Estimates for ideal, clean interfaces

estimated r²SCAN+rVV10 run on film of MnPt(110) on NbAu2(10-11) finished: work of separation = 3.57 J/m²
estimated r²SCAN+rVV10 run on film of TaN(11-20) [P-6m2] on TeO2(101) (remark: this method failed a lab check: work of separation) finished: work of separation = 3.38 J/m²
estimated r²SCAN+rVV10 run on P42/mnm MoO2(100) on Fm-3m ZrN(100) finished: work of separation = 2.29 J/m²
estimated r²SCAN+rVV10 run on film of ZrPtGe(001) on K2HgO2(110) (remark: this method failed a lab check: work of separation) finished: work of separation = 1.43 J/m²
estimated r²SCAN+rVV10 run on film of K3Bi(0001) on CaCrO4(110) finished: work of separation = 0.73 J/m²
estimated r²SCAN+rVV10 run on film of Tb(0001) on PrN(100) (remark: this method failed a lab check: work of separation) finished: work of separation = 2.06 J/m²
estimated r²SCAN+rVV10 run on Cmcm ScGe(010) on R-3m KLaO2(0001) (remark: this method failed a lab check: work of separation) finished: work of separation = 0.29 J/m²
estimated r²SCAN+rVV10 run on film of Bi3Se4(0001) on BaAgP(0001) (remark: this method failed a lab check: work of separation) finished: work of separation = 0.69 J/m²
estimated r²SCAN+rVV10 run on Cu3Au(111)/molybdite-structured MoO3(100) (remark: this method failed a lab check: a work of adhesion's change between two substrates) finished: work of separation = 0.83 J/m²
estimated r²SCAN+rVV10 run on CuZn(110) on ZnAl2O4(001) (spinel structure) (remark: this method failed a lab check: a work of adhesion's change between two substrates) finished: work of separation = 0.88 J/m²
estimated r²SCAN+rVV10 run on Fe(110)/rock salt-structured ZrC(110) (remark: this method has passed no lab check, and failed one on pairs that react) finished: work of separation = 4.54 J/m²
estimated r²SCAN+rVV10 run on film of WO3(001) on Ba3P4(110) finished: work of separation = 1.02 J/m²